Estimates, from a fitted model

Table. ML-estimated work function [electron volts].
ZrS0.17Se1.83 (No. 164): 5.32
ZrIn: 4.15
GeS8PbIn4: 5.14
Sm0.01Er0.99: 3.22
CoSO3: 5.25
CGe: 5.09
PbTb1.41S0.59Te4 (No. 166): 4.76
RbCo2As2 (I4/mmm): 1.43
niobium monoselenide: 4.39
MgS4Bi2: 5.03
GeIr7: 5.21
Gd0.83Sn0.17: 3.20
KHgCl3: 4.99
BaMn: 2.42
LaSeBr: 4.31
Rb2P29: 4.30
LaB5.481P0.609: 3.35
SrZnSeF: 4.37
Nb0.97V0.03C0.91: 4.00
CsFe2P2: 1.55
Cr0.8Dy0.2Se: 4.38
La0.08Ce0.92B5.86: 2.54
Nd0.06Eu0.94Cu1.76N2: 4.01
Ho0.1Na0.9: 2.66
La0.11Sr0.89B6: 2.93
BiSH: 4.57
Ba2MnFePdO5: 3.53
ScRuBr4: 5.01
Eu2C3: 2.73
ZnFeAs: 4.31
Fe7Si3TeNO13: 4.93
H6PtCNCl3: 5.17